MgSb2O6 (space group P42/mnm), Zn on Mg's site, in the growth that favours it most by ML-r²SCAN with HSE06 band edges (remark: further charges may be stable) => midgap formation energy 0.03 eV
ordered SnTe₀.₂₅S₀.₇₅ (space group Pm), S antisite on the Te site (S_Te), in the growth that favours it most by ML-r²SCAN+rVV10 with HSE06 band edges (remark: further charges may be stable) => midgap formation energy -0.01 eV
Bi2Ti2O7 (space group C2/m), W on Bi's site, in the growth that favours it most by ML-r²SCAN with HSE06 band edges (remark: further charges may be stable) => midgap formation energy 0.78 eV
TeSe₂ (space group R3̄m), W dopant on a Se site (W_Se), in the growth that favours it most by ML-r²SCAN+rVV10 with HSE06 band edges (remark: further charges may be stable) => midgap formation energy 3.30 eV
Li₈N₂Te (space group I4₁md), Mg dopant on a Li site (Mg_Li), in the growth that favours it most by ML-r²SCAN with HSE06 band edges (remark: further charges may be stable) => midgap formation energy 0.59 eV
LiScNiPb (space group F4̄3m), C dopant on a Li site (C_Li), in the growth that favours it most by ML-r²SCAN with HSE06 band edges (remark: further charges may be stable) => midgap formation energy 2.91 eV
WSeS (tungsten sulfide selenide) (space group P6₃mc), H interstitial defect (Hᵢ) by an ML model of the study of a defect (r²SCAN+rVV10, against HSE06's band edges) (remark: further charges may be stable) => defect formation energy for a midgap Fermi level, minimized over the allowed atomic chemical potentials 2.00 eV
Y₃InO₆ (space group Cmc2₁), Y vacancy (V_Y), in the growth that favours it most by ML-r²SCAN with HSE06 band edges (remark: further charges may be stable) => midgap formation energy 3.53 eV
Cu₂CdSiSeS₃ (space group Cm), F dopant on a S site (F_S), in the growth that favours it most by ML-r²SCAN with HSE06 band edges (remark: further charges may be stable) => midgap formation energy 1.41 eV
BaSb2O6 (space group P-31m), interstitial H, in the growth that favours it most by ML-r²SCAN with HSE06 band edges (remark: further charges may be stable) => midgap formation energy -0.06 eV
orthorhombic barium metagermanate, K dopant on a Ba site (K_Ba), in the growth that favours it most by ML-r²SCAN with HSE06 band edges (remark: further charges may be stable) => midgap formation energy 0.47 eV
CdS₂ (space group Pa3̄), C dopant on a S site (C_S), in the growth that favours it most by ML-r²SCAN with HSE06 band edges (remark: further charges may be stable) => midgap formation energy 4.40 eV